Q: What does ML-HSE06 hybrid DFT give for sodium indium vanadium oxide (Na9In6VO16) (P2)?
A: The net magnetization is 0.000 μ_B/atom.

Q: What does ML-r²SCAN+U give for Cl7 F1 H8 Mn8 O8 (Pnma)?
A: The D_calc is 3.06 g/cm3.

Q: What does ML-r2SCAN meta-GGA give for barium aluminum antimonide (Ba3AlSb3) (Cmce)?
A: The mean phonon frequency is 107 cm-1.

Task: estimate the ML-r2SCAN meta-GGA result for silver gadolinium iridium oxide (AgGdIrO4) (P21/c).
Answer: μ0M 0.016 T

Q: What does ML-r²SCAN+U shifted to the HSE06 gap give for As6 C1 Fe3 O24 Sn2 (R3)?
A: The ordinary index no at 589 nm (E ⊥ c) is 1.89.

Task: estimate the ML-r2SCAN meta-GGA result for Al1 B2 Cu7 Rh16 Zn7 (P4/mmm).
Answer: plasma frequency along the direction where it is highest 5.32 eV

Task: estimate the ML-r²SCAN+rVV10 result for LaCeN2I2 (P4mm).
Answer: c-axis hole mass mh,c 8.6 m₀

Task: estimate the ML-r2SCAN meta-GGA result for chromium palladium selenide (CrPd5Se) (P4/mmm).
Answer: density of states at the Fermi level with spin-orbit coupling 0.81 per eV per atom